Calculated results with some random noise added

We ran approximate HSE06 on S in interstitial configuration in the -2 charge state in HfO2 [Pca21] (polar orthorhombic) and found that its migration barrier (along [0 0 1]) is 1.6 eV. We ran approximate HSE06 on As on Si's site next to Si on C's site in 4H-SiC (remark: As_Si–Si_C can rearrange into a lower defect) and found that its complex binding energy with E_F at the conduction band's bottom is 0.81 eV. We ran approximate HSE06 on one Cl atom in place of a host O atom adjacent to substitutional C on the Al site in α-Al2O3 (remark: C_Al–Cl_O can rearrange into a lower defect) and found that its location of ε(+2/+1) above the valence band edge is 3.71 eV. We ran approximate r2SCAN on In migration by the interstitial mechanism in GaN [P63mc] (wurtzite, charge +3) (remark: In r2SCAN a form with the displaced host atom further from the guest, or the host further rearranged, lies up to 0.3 eV below the lowest compact form) and found that its energy barrier for diffusion (excluding formation) (within the (0 0 1) plane) is 0.81 eV.